# Predictions of a model fitted to DFT for real and hypothetical materials

ML-r2SCAN with hybrid band edges run on amorphous Hf0.7Sc0.3O1.13N0.48 on monolayer MoSe2 (remark: a learned potential made the glass; this method failed a lab check) finished: conduction band offset (CBO, barrier for electrons) = 1.73 eV
ML-r2SCAN with hybrid band edges run on a-Ti₀.₈P₀.₂O₁.₈N₀.₂/SiGe (remark: a learned potential made the glass; this method failed a lab check) finished: conduction band offset (CBO, barrier for electrons) = 0.66 eV